Machine-learning estimates, not calculations

According to ML-estimated r2SCAN+rVV10, cubic FeNi₃(111)/cubic PdCu₃(100) has a work of separation per unit area of 3.74 J/m².

According to ML-estimated r2SCAN+rVV10, Ir(001) on MgF2(101) (rutile structure) (remark: this method failed a lab check: a work of adhesion's change between two substrates) has an interface separation energy of 0.74 J/m².

At the ML-estimated r2SCAN+rVV10 level, orthorhombic W₂C(010)/cubic HfRu(111) shows a work of separation per unit area of 5.06 J/m².

According to ML-estimated r2SCAN+rVV10, cubic TaC(100)/rock-salt InTe(111) has a work of separation per unit area of 0.97 J/m².

According to ML-estimated r2SCAN+rVV10, cubic DyH₂(111)/rhombohedral MoS₂(0001) (remark: this method failed a lab check: work of separation) has a work of separation per unit area of 1.06 J/m².

According to ML-estimated r2SCAN+rVV10, trigonal Ti₃O(0001)/C15 MgCu₂(111) has a work of separation per unit area of 4.27 J/m².

According to ML-estimated r2SCAN+rVV10, the Al₃Sc(111)/SiO₂(101) (α-cristobalite type) interface (remark: this method failed a lab check: a work of adhesion's change between two substrates) has an interface separation energy of 0.29 J/m².

According to ML-estimated r2SCAN+rVV10, hexagonal Ru₂B₃(101̄2)/orthorhombic PtF₄(110) (remark: this method failed a lab check: work of separation) has a work of separation per unit area of 2.49 J/m².

At the ML-estimated r2SCAN+rVV10 level, the Cd(0001)/fluorite-type CdF₂(110) interface (remark: this method failed a lab check: a work of adhesion's change between two substrates) shows an interface separation energy of 0.72 J/m².

At the ML-estimated r2SCAN+rVV10 level, L12 VRh₃(100)/antiperovskite Ti₃InN(100) shows a work of separation per unit area of 4.64 J/m².

At the ML-estimated r2SCAN+rVV10 level, Cmcm VB(001) on I4/mmm MoSi2(101) shows a work of separation per unit area of 3.95 J/m².

At the ML-estimated r2SCAN+rVV10 level, hexagonal HfB₂(101̄1)/antifluorite Na₂O(110) (remark: this method failed a lab check: work of separation) shows a work of separation per unit area of 1.55 J/m².

At the ML-estimated r2SCAN+rVV10 level, cubic LiZn(100)/bcc V(110) shows a work of separation per unit area of 2.77 J/m².

At the ML-estimated r2SCAN+rVV10 level, Fd-3m LaRu2(100) on Fd-3m Ti2C(100) shows a work of separation per unit area of 3.56 J/m².

According to ML-estimated r2SCAN+rVV10, monoclinic Ni₅Ge₃(100)/tetragonal V₃B₂(100) has a work of separation per unit area of 5.22 J/m².

At the ML-estimated r2SCAN+rVV10 level, C15 YRh₂(111)/orthorhombic Ba₅Sb₄(201) (remark: this method failed a lab check: work of separation) shows a work of separation per unit area of 1.73 J/m².